# Estimates from a network trained on simulations for known or invented materials (not simulated directly)

- Au2RhAl3 (space group Pmm2, no. 25): ML-r2SCAN plasma frequency 5.78 eV
- Ca11Mg2NiB (space group P-1): ML-r2SCAN, from the Fermi surface mean plasma frequency 2.30 eV
- Pd5InSi (space group P4/mmm, no. 123): ML-r2SCAN plasma frequency 5.16 eV
- SrNi2Pd7B2 (space group R-3m, no. 166): ML-r2SCAN plasma frequency 3.08 eV
- CaZn2Ag2Pd (space group C2, no. 5): ML-r2SCAN plasma frequency 5.50 eV
- ScNiIn (space group Pmma): ML-r2SCAN plasma frequency 3.64 eV
- Sc5Te4Se (space group P-6m2): ML-r2SCAN+rVV10 plasma frequency 2.58 eV
- Ca2MnPd (space group P4/mmm, no. 123): ML-r2SCAN plasma frequency 3.48 eV
- BaSi7Sn3Rh2 (space group I-42m, no. 121): ML-r2SCAN plasma frequency 2.04 eV
- ErCu2Ge2 (space group I4/mmm): ML-r2SCAN plasma frequency 4.82 eV
- Zr4Si5Se (space group Cmcm, no. 63): ML-r2SCAN plasma frequency 2.83 eV
- Ba4GdPd3S12 (space group C2/m, no. 12): ML-r2SCAN plasma frequency 1.33 eV
- Ru2Pt8Zn (space group C2/m, no. 12): ML-r2SCAN plasma frequency 3.22 eV
- LuScPb (space group Pnma): ML-r2SCAN plasma frequency 1.84 eV
- Ca8ZnSb2 (space group C2/m, no. 12): ML-r2SCAN plasma frequency 1.84 eV
- ZrCr8Mo3 (space group P3m1, no. 156): ML-r2SCAN plasma frequency 2.82 eV
- Ca4Ni2CuAg (space group R-3m): ML-r2SCAN plasma frequency 4.40 eV
- Rh6AuIn5 (space group Cmmm, no. 65): ML-r2SCAN plasma frequency 3.98 eV
- Ti4Al2Cu3CO5 (space group C2/c, no. 15): ML-r2SCAN plasma frequency 2.69 eV
- Ca3Y6Ta3Al2Sb14 (space group C222, no. 21): ML-r2SCAN+rVV10 plasma frequency 2.41 eV
- SrSn (space group I4/mmm, no. 139): ML-r2SCAN plasma frequency 2.51 eV
- V3Mo2Cr2 (space group C2/m, no. 12): ML-r2SCAN plasma frequency 4.53 eV
- PtMo3 (space group Immm): ML-r2SCAN, from the Fermi surface mean plasma frequency 5.91 eV
- ErGa2Zn (space group Fm-3m, no. 225): ML-r2SCAN plasma energy in r2SCAN 6.55 eV